A fitted model's guesses for materials that may not exist (not first-principles results):

* Sr2Sb5Ru3S5 in P2_1/c, point defect O_S, at the allowed chemical potentials that minimize its formation energy: ML-r²SCAN with HSE06 band edges (remark: further charges may be stable) formation energy (E_F = E_g/2) 1.31 eV
* K2Zn2GaBi3(001) surface in Cmcm: ML-RPBE H adsorption energy (RPBE) 0.34 eV
* amorphous Ge11S89: an ML model of a learned potential mass per unit volume 2.13 g/cc
* β-AlGa0.5In0.5O3/β-In0.5Al1.5O3 interface on a (010) β-Ga2O3 substrate: an ML model of a dielectric-dependent hybrid + SOC (remark: this method failed a lab check) VBM of the first layer relative to the second layer 0.17 eV
* In7AlAs8 in F-43m, temperature: 300: ML-r2SCAN meta-GGA isotope-pure κ_ph at T = 300 K, averaged over directions (BTE, r2SCAN) 17.3 W m-1 K-1
* InP0.4375As0.5625/GaSb0.375As0.625 interface on a (001) AlSb substrate: ML-HSE06 + SOC (remark: this method failed a lab check) VBM of the first layer relative to the second layer -0.53 eV
* Zn6GaGe in R-3: ML-r2SCAN meta-GGA estimated VBM–CBM gap 0.00 eV
* Hf8GeSi7 in P-1, Ge–Si antisite pair, charge: 0: ML-r2SCAN meta-GGA antisite pair formation energy (nearby sites) 0.01 eV
* Ga0.1875Al0.8125Sb/Zn0.1875Cd0.8125Se0.375Te0.625 interface on a (001) Zn0.125Cd0.875Se substrate: ML-HSE06 + SOC (remark: this method failed a lab check) CBM of the second layer relative to the first layer -0.75 eV
* Ti (titanium) in P6_3/mmc, dilute Al dopant: ML-r2SCAN meta-GGA impurity solution energy relative to its pure element -1.01 eV
* ZnSnAs2 (zinc tin arsenide) in I-42d, point defect Si_As, at the allowed chemical potentials that minimize its formation energy: ML-r²SCAN with HSE06 band edges (remark: further charges may be stable) formation energy (E_F = E_g/2) 1.09 eV
* LuMoO4 in P1: ML-r²SCAN+rVV10 E_f -2.92 eV atom⁻¹
* Mg9H8N2Se in P43: ML-HSE06 hybrid DFT estimated VBM–CBM gap 2.47 eV
* C22H30FeO4 in P-1: ML-r²SCAN+rVV10 rigidity modulus 6.0 GPa
* Al2ZnSnTe5 in I4, (110) surface, from the bulk band edges: ML-r²SCAN+rVV10 ionisation energy 5.24 eV
* AuCuS in Cmcm, neutral Cu vacancy, Cu-rich: ML-r2SCAN meta-GGA defect formation enthalpy ΔH_f 0.42 eV
* C10H6N2S3(010) surface in P2_1: ML-r²SCAN+rVV10 specific surface energy 0.12 J/m^2
* Zr4MnGa3 in Pmm2: ML-r2SCAN meta-GGA ω_p 2.66 eV
* Hf3Ni2Rh(311) surface in Cmmm: ML-r2SCAN meta-GGA specific surface energy 1.86 J/m^2
* I4/mcm Hf2Ge(112) on F-43m BP(110): ML-r²SCAN+rVV10 with HSE06 band edges (remark: this method failed a lab check) n-type barrier height 1.17 eV
* NbAu8 in I4/mmm: ML-HSE06 hybrid DFT estimated VBM–CBM gap 0.00 eV
* Tm/AlN(000-1) metal-semiconductor junction: ML-r²SCAN with HSE06 band edges (remark: this method failed a lab check; 4f levels left out) n-type barrier height 1.85 eV
* Bi2NbO7 in R-3: ML-r²SCAN+rVV10 E_f -1.66 eV atom⁻¹
* SrB2S4 in R-3: ML-r2SCAN meta-GGA incompressibility 27.8 GPa